Estimates for ideal, clean interfaces

t-ZrO₂ (101) on CuGaSe₂ (101) by ML-estimated r2SCAN+rVV10 => work per unit area to separate the interface into two free surfaces 0.62 J/m^2
Os (0001) on Ti₂AlC (0001) by ML-estimated r2SCAN+rVV10 => work per unit area to separate the interface into two free surfaces 5.73 J/m^2
Nb (110)/WSi₂ (001) interface by ML-estimated r2SCAN+rVV10 (remark: this method has passed no lab check, and failed one on pairs that react) => reversible work per unit area to separate the interface into two free surfaces 4.42 J/m^2
CuZn (110)/LaPO₄ (001) interface by ML-estimated r2SCAN+rVV10 (remark: this method failed a lab check: a work of adhesion's change between two substrates) => reversible work per unit area to separate the interface into two free surfaces 0.63 J/m^2
Cu (100) on GdAlO₃ (001) by ML-estimated r2SCAN+rVV10 (remark: this method failed a lab check: work of separation) => work per unit area to separate the interface into two free surfaces 1.22 J/m^2
P-3m1 Ag2F(10-10) on Pnna BiTaO4(010) by ML-estimated r2SCAN+rVV10 (remark: this method failed a lab check: work of separation) => work per unit area to separate the interface into two free surfaces 1.07 J/m^2
Ta₃S₂ (010) on Cr₂AlC (0001) by ML-estimated r2SCAN+rVV10 => work per unit area to separate the interface into two free surfaces 2.18 J/m^2
hexagonal CuAlO₂ (101̄0) on CdSnP₂ (110) by ML-estimated r2SCAN+rVV10 => work per unit area to separate the interface into two free surfaces 0.69 J/m^2
AuSn (101̄1) on Hf₃AlN (001) by ML-estimated r2SCAN+rVV10 => work per unit area to separate the interface into two free surfaces 2.65 J/m^2
Pm-3m PrMg(110) on Pm-3n Nb3Ge(100) by ML-estimated r2SCAN+rVV10 => work per unit area to separate the interface into two free surfaces 2.62 J/m^2
HfMo₂ (110) on triclinic HfZrO₄ (001) [baddeleyite (001)] by ML-estimated r2SCAN+rVV10 (remark: this method failed a lab check: work of separation) => work per unit area to separate the interface into two free surfaces 2.65 J/m^2
P-3m1 Ag2F(10-10) on I4/mcm Ta2B(001) by ML-estimated r2SCAN+rVV10 => work per unit area to separate the interface into two free surfaces 3.43 J/m^2
MoP (101̄0) on TaNi₃ (010) by ML-estimated r2SCAN+rVV10 => work per unit area to separate the interface into two free surfaces 4.27 J/m^2
ThTe (110) on Sb₂Se₃ (101) by ML-estimated r2SCAN+rVV10 (remark: this method failed a lab check: work of separation) => work per unit area to separate the interface into two free surfaces 1.41 J/m^2
ZnAl₂S₄ (110) on ferroelectric orthorhombic HfO₂ (110) by ML-estimated r2SCAN+rVV10 => work per unit area to separate the interface into two free surfaces 1.13 J/m^2
P42/mnm CrO2(110) on P63/mmc AgCoO2(10-10) by ML-estimated r2SCAN+rVV10 (remark: this method failed a lab check: work of separation) => work per unit area to separate the interface into two free surfaces 1.16 J/m^2
Fe₃Si (111) on La₂O₂Te (101) by ML-estimated r2SCAN+rVV10 (remark: this method failed a lab check: work of separation) => work per unit area to separate the interface into two free surfaces 1.63 J/m^2
I41md NbP(101) on P-6m2 ZrTe(10-11) by ML-estimated r2SCAN+rVV10 => work per unit area to separate the interface into two free surfaces 3.06 J/m^2
Im-3m Na(100) on Im-3m Li(111) by ML-estimated r2SCAN+rVV10 => work per unit area to separate the interface into two free surfaces 0.64 J/m^2
TiTe₂ (0001) on RuP₂ (010) by ML-estimated r2SCAN+rVV10 (remark: this method failed a lab check: work of separation) => work per unit area to separate the interface into two free surfaces 0.52 J/m^2
Nb₂O₅ (100) on SrIn₂P₂ (0001) by ML-estimated r2SCAN+rVV10 => work per unit area to separate the interface into two free surfaces 1.04 J/m^2
PrH₂ (110) on Ta (111) by ML-estimated r2SCAN+rVV10 => work per unit area to separate the interface into two free surfaces 2.5 J/m^2
TaRu (110) on In (001) by ML-estimated r2SCAN+rVV10 => work per unit area to separate the interface into two free surfaces 2.72 J/m^2
Mo (110) on bixbyite-type Pr₂O₃ (100) by ML-estimated r2SCAN+rVV10 (remark: this method failed a lab check: work of separation) => work per unit area to separate the interface into two free surfaces 1.63 J/m^2